N at the O position in Bi6TeO12 (space group R-3) (under the most favorable growth conditions for the defect) was studied in ML-r²SCAN+rVV10 with HSE06 band edges (remark: further charges may be stable), where its formation energy with the Fermi level at midgap equals 3.1 eV. A Cd-on-Ge antisite defect in Ag2CdGeTe4 (space group I-42m) was studied in ML-HSE (remark: further charges may be stable), where its acceptor ionization energy (0/−1) equals 0.1 eV. Within ML-r²SCAN, Pb2Hf2Ge11O30 (space group P-31m) is found to have a high-frequency dielectric constant of 4.6. Within ML-r²SCAN+rVV10, monolayer PtTe2 on Sn(101) is found to have a Wad (unrelaxed) of 0.5 J/m2. The (001) surface of Sr2AlSiP (space group P21/m) (from the bulk band edges) was studied in ML-HSE, where its VBM depth below vacuum equals 2.3 eV. a ScGa/diamond (111) stack was studied in ML-r²SCAN, where its interface energy equals 2.5 J/m2. Within ML-r²SCAN+rVV10, 46TiO2-34GeO2-12TeO2-8WO3 glass (mol%) (remark: a learned potential made the glass) is found to have a Young's modulus (Y) of 69 GPa. BS2 (space group P2_1/c) was studied in ML-DD-RSH-CAM with spin-orbit coupling, where its predicted bandgap equals 4.2 eV.